Estimates for ideal, clean interfaces

When Tl (0001)/K-ended KMgF3 (001) (cubic perovskite type) is calculated with estimated r2SCAN+rVV10 (remark: this method failed a lab check: a work of adhesion's change between two substrates), the work of separation is 0.2 J/m². When I4/mmm Mn2Au(110) on Fm-3m Xe(111) is calculated with estimated r2SCAN+rVV10 (remark: this method failed a lab check: work of separation), the work of separation is 0.2 J/m². We ran estimated r2SCAN+rVV10 on R-3m Ba2NF(10-14) on Pnma SrHfO3(101) and found that its work of separation is 2.5 J/m². When PrH2 (111) (Fm-3m) covered by ThRh3 (111) (Pm-3m) is calculated with estimated r2SCAN+rVV10, the work of separation is 2.6 J/m². When Bi (0001)/MoN (10−11) (δ-MoN type) is calculated with estimated r2SCAN+rVV10 (remark: this method has passed no lab check, and failed one on pairs that react), the work of separation is 1.4 J/m². When SrCaSi (100) (Pnma) covered by Al2O3 (01-12) (R-3c) is calculated with estimated r2SCAN+rVV10, the work of separation is 1.1 J/m². We ran estimated r2SCAN+rVV10 on Pd3S (111) (Cmcm) covered by In (110) (I4/mmm) and found that its work of separation is 2.8 J/m². We ran estimated r2SCAN+rVV10 on ZnS (10-10) (P63mc) [4H polytype] covered by NbIr (110) (P4/mmm) (remark: this method failed a lab check: work of separation) and found that its work of separation is 2 J/m². When ZnGa2Te4 (100) (I-4) covered by YPt3 (110) (Pm-3m) is calculated with estimated r2SCAN+rVV10 (remark: this method failed a lab check: work of separation), the work of separation is 2.1 J/m². When CuAlO2 (01-12) (R-3m) covered by TiNiSn (100) (F-43m) is calculated with estimated r2SCAN+rVV10, the work of separation is 1.2 J/m². We ran estimated r2SCAN+rVV10 on TbMg (110) (Pm-3m) covered by Nb3Si2 (100) (P4/mbm) and found that its work of separation is 2.6 J/m². When SnF3 (111) (Fm-3m) covered by Ti2AlN (0001) (P63/mmc) is calculated with estimated r2SCAN+rVV10 (remark: this method failed a lab check: work of separation), the work of separation is 2.9 J/m². When TaO2 (100) (P42/mnm) covered by Ti3AlC (100) (Pm-3m) is calculated with estimated r2SCAN+rVV10, the work of separation is 2.5 J/m². When Ni3S2 (10-11) (R32) covered by HfSiS (001) (P4/nmm) is calculated with estimated r2SCAN+rVV10, the work of separation is 0.7 J/m². When TiC (100) (Fm-3m) covered by Ho (10-10) (P63/mmc) is calculated with estimated r2SCAN+rVV10, the work of separation is 2.8 J/m². When Cu2O (111) (Pn-3m) covered by SrAu2O4 (100) (I41/a) is calculated with estimated r2SCAN+rVV10, the work of separation is 2.2 J/m².